Task: estimate the ML-DFT (r2SCAN) result for Ba₆TaCo₉Sn₁₂Ir₃Pt₃ (R3).
Answer: interband ε2 (1.5 eV) 22.8